Estimates, from a fitted model

Columns: ML-estimated bandgap [eV]; ML-estimated Debye temperature [K]; ML-estimated melting point [kelvins]
GaAs0.08P0.92 (F-43m, no. 216): 2.2 432 1593
MnCr2Se3.9O0.1: 1.1 252 1418
Pr6Se4BrN3: 1.9 241 1824
Cd2GeTe4: 1.0 166 952
InSeTmO2: 2.2 284 1814
Be0.8Zn0.2O: 7.5 902 2046
Li2Al2SiS6: 4.4 375 1226
Na2MgSe2: 3.3 261 1222
Al2Ni4S2O11: 3.7 498 1517
europous bromide: 3.5 162 1044
EuLiAs0.05P0.95Se4: 1.9 191 993
Li0.8Na0.2FeP2O7: 2.6 536 1176
MoS0.24Se1.76: 1.6 263 1456
CaTa2V2O11: 2.6 391 1689
Cs2CdS2: 3.5 150 1063
Te0.94Se0.06: 0.38 152 661
Mg3N1.8W0.2 (Ia-3, no. 206): 2.4 629 1897
K8Ni3P4Au2S20: 1.7 204 970
Bi0.32Y0.68SbO4 (I41/amd): 3.4 426 1785
Ca3RhN3: 0.66 410 1555
Ca1.6Sr0.4CoIrO6: 0.41 402 1492
AlBi(SeO3)3: 4.2 296 953
Sr3NbPPb3Se7: 1.0 192 1307
EuV2Bi0.25Gd0.75O8: 3.0 370 1776